compound; space group; case; method; remark; result
Rh₃Se₈ contact on diamond(110); -; -; ML-r2SCAN with HSE06 band edges; this method failed a lab check; barrier height Φ_Bn 3.70 eV
Hg in Ta at 550 K; -; -; ML-r²SCAN; -; segregation free energy at grain boundaries (ΔF_seg) -0.50 eV
monoclinic KNd(SO₄)₂; P2₁/c, No. 14; -; ML-r²SCAN; -; bulk modulus 44.0 GPa
monoclinic MgZn₂N₂; P2₁/m, No. 11; at 300 K; ML-r²SCAN; -; isotopically pure κ_ph 3.3 W/m·K
tetragonal CaMgBiF (100); P4/nmm, No. 129; from the bulk band edges; ML-HSE06; -; ionisation energy 3.73 eV
tetragonal HfNb₂TiHg₄; P4/mmm, No. 123; -; ML-PBEsol; -; shear modulus 46.0 GPa
monoclinic monocalcium aluminate; P2₁/m, No. 11; Li_{Ca}; ML-r2SCAN with HSE06 band edges; further charges may be stable; transition level ε(0/1-) measured from the VBM 1.24 eV
Si dissolved in Pd at 750 K; -; -; ML-r²SCAN; -; segregation free energy at grain boundaries (ΔF_seg) -0.92 eV
orthorhombic TaFe₂Mo₂O₁₀; Cmmm, No. 65; -; ML-r2SCAN+U; -; hole effective mass m_h* 5.0 m_0
lead titanate/Ba₀.₅Pb₀.₅TiO₃ interface, pseudomorphic on LaAl₀.₇₅Ga₀.₂₅O₃(001); -; -; an ML model of a dielectric-dependent hybrid + spin-orbit coupling; this method failed a lab check; valence band offset (PbTiO₃ relative to Ba₀.₅Pb₀.₅TiO₃) 0.12 eV
amorphous In–Ge–Se (25 at.% In, 21 at.% Ge and 54 at.% Se); -; -; ML-r2SCAN+rVV10; a learned potential made the glass; Young's modulus E 32.2 GPa
lutetium contact on silicon(001), with segregated Ge; -; -; ML-r²SCAN; -; interfacial energy -1.82 J/m^2
amorphous Ga-Al-Y-O-N (cation ratio Ga:Al:Y = 57:23:20, N/(N+O) = 0.47); -; -; ML-r2SCAN+rVV10; a learned potential made the glass; Young's modulus E 133 GPa
monolayer GeSe on Nb(110); -; -; ML-r2SCAN+rVV10; -; unrelaxed W_sep 4.53 J/m^2
rhombohedral ZnIn₃AsSe₄; R3m, No. 160; at 300 K; ML-r2SCAN+rVV10; -; isotopically pure κ_ph 4.9 W/m·K
amorphous Si65Sc25Ta10 oxynitride with 23% N; -; -; ML-r²SCAN; a learned potential made the glass; ΔE_form -2.61 eV atom⁻¹
rhombohedral Co₂BPSe₆; R3, No. 146; -; ML-r2SCAN+rVV10; -; bulk modulus 51.0 GPa
hexagonal Ti₅GeSb₃ (21-30); P6₃/mcm, No. 193; -; ML-r²SCAN; -; surface energy 1.25 J/m^2
RbCuMo3O10; P21/m; -; ML-r2SCAN+U; -; shear modulus 20.9 GPa
sodium niobate/silver tantalate interface, pseudomorphic on PbZr₀.₂₅Sn₀.₇₅O₃(001); -; -; an ML model of a dielectric-dependent hybrid + spin-orbit coupling; this method failed a lab check; conduction band offset (AgTaO₃ relative to NaNbO₃) 0.54 eV
trigonal Cd₆Ta₃Ir₂S₆ (0001); P321, No. 150; -; ML-r²SCAN; -; E_vac − E_F 4.48 eV
trigonal LiInMo₃O₈; P3m1, No. 156; N_{O}; ML-DD-RSH-CAM; further charges may be stable; transition level ε(0/1-) measured from the VBM 1.33 eV
triclinic C₁₀H₁₄Sc₂Cl₄MnN₂O₄; P-1, No. 2; -; ML-r2SCAN+rVV10; -; shear modulus 8.9 GPa
CuAlSe2; P63/m; Se vacancy, in the growth that favours it most; ML-r2SCAN+rVV10 with HSE06 band edges; further charges may be stable; formation energy with the Fermi level at midgap 2.62 eV